Estimated by a model fitted to DFT

Ba(110) on a Sr-terminated SrZrO3(010) substrate
functional: ML-predicted r2SCAN+rVV10
remark: this method failed a lab check: a work of adhesion's change between two substrates
work of separation: 0.82 J/m²

Ca4Bi2O(001) [I4/mmm] on a CaS(100) [Fm-3m] substrate
functional: ML-predicted r2SCAN+rVV10
work of separation: 0.48 J/m²

Ca3BiN(100) [Pm-3m] on a LuN(100) [Fm-3m] substrate
functional: ML-predicted r2SCAN+rVV10
work of separation: 1.09 J/m²

Fm-3m NbC(100) on Fm-3m TiC(100)
functional: ML-predicted r2SCAN+rVV10
work of separation: 4.03 J/m²

Os(0001) on a LaPO4(001) substrate
functional: ML-predicted r2SCAN+rVV10
remark: this method failed a lab check: a work of adhesion's change between two substrates
work of separation: 1.01 J/m²

Xe(110) [Fm-3m] on an AgInSe2(101) [I-42d] substrate
functional: ML-predicted r2SCAN+rVV10
work of separation: 0.18 J/m²

I41/a AgTcO4(001) on Immm K2PtS2(001)
functional: ML-predicted r2SCAN+rVV10
work of separation: 0.53 J/m²

I4/mmm HfH2(101) on Fm-3m NaH(100)
functional: ML-predicted r2SCAN+rVV10
remark: this method failed a lab check: work of separation
work of separation: 0.83 J/m²

RbLaSe2(10-14) [R-3m] on a LuNbO4(110) [C2/c] substrate
functional: ML-predicted r2SCAN+rVV10
work of separation: 0.83 J/m²

AlAs(110) [F-43m] on a Gd3BiO3(100) [C2/m] substrate
functional: ML-predicted r2SCAN+rVV10
work of separation: 1.38 J/m²

LuIr2(100) [Fd-3m] on a NdPt2(110) [Fd-3m] substrate
functional: ML-predicted r2SCAN+rVV10
work of separation: 3.82 J/m²

CoAl(110) [Pm-3m] on a SrIn2P2(0001) [P63/mmc] substrate
functional: ML-predicted r2SCAN+rVV10
remark: this method failed a lab check: work of separation
work of separation: 2.26 J/m²